Cu(Fe) alloy at 800 K by ML-DFT (r2SCAN) -> segregation free energy at grain boundaries (ΔF_seg) -0.14 eV
Sc8Ti4SbAs3 (012) [Pm] by ML-DFT (r2SCAN) -> surface energy σ 1.33 J/m²